Approximate values from a learned model for possibly hypothetical materials

With ML-r2SCAN meta-GGA, we obtain for Ba2CaGd4Ta2CrO16 (space group C2/m, no. 12) a band strength A of the most intense IR absorption of 3503 km/mol.

With ML-r2SCAN meta-GGA, we obtain for Mn3Ni4As (space group R-3m, no. 166) an electronic DOS g(E_F) of 0.46 per eV per atom.

With ML-r2SCAN+U, we obtain for KLaO4 (space group Cmmm) a K of 56 GPa.

Calculations on Ta3SbPdW (space group P4/mmm) with ML-r2SCAN meta-GGA yield a CIELAB lightness of 79.

Calculations on Pt6InGa (space group Pmm2, no. 25) with ML-r2SCAN meta-GGA yield a D_calc of 18 g/cm³.

With ML-r2SCAN meta-GGA, we obtain for BaSrIr2N2 (space group P-4m2, no. 115) a volume-normalised absorption cross-section of a small spherical particle in water over 700–1350 nm of 5.8 μm²/μm³.

Calculations on Pd4Pt3Sn (space group C2/m, no. 12) with ML-r2SCAN meta-GGA yield a product of resistivity and electron mean free path along the least favourable axis of 14 ×10⁻¹⁶ Ω m².

With ML-r2SCAN + spin-orbit coupling, we obtain for Zn16H15Br3Te2S (space group P-1) a spin-splitting energy ΔE (CB) of 0 meV.

Calculations on LaPO4 (space group I41/amd) with ML-r2SCAN meta-GGA yield an E-modulus of 115 GPa.

Calculations on Y2In17 (space group R-3m, no. 166) with ML-r2SCAN meta-GGA yield a reflectance at a wavelength of 650 nm of 80 %.

Calculations on BeMnGa4Se8 (space group P-4) with ML-r2SCAN+rVV10 and HSE06 yield a maximum longitudinal piezoelectric strain constant of 1 pC/N.

With ML-r2SCAN meta-GGA, we obtain for Co2Pt6ZrGe3 (space group F-43m) an unsigned degree of spin polarisation at E_F of 1 %.